Machine-learning estimates, not calculations

compound, theory, remark, ideal work of separation (W_sep) [J/m2]
hexagonal Tl(0001)/cubic VH2(110) interface, surrogate r2SCAN+rVV10, -, 1.23
tetragonal TiAlN2(110) [rock salt (100)]/cubic ZnFe2O4(100) interface, surrogate r2SCAN+rVV10, this method failed a lab check: work of separation, 2.97
Fm-3m Al(111) on Pm-3m ZrRh3(100), surrogate r2SCAN+rVV10, -, 5.27
orthorhombic Cu2SnTe3(101)/tetragonal PdHg(110) interface, surrogate r2SCAN+rVV10, -, 1.17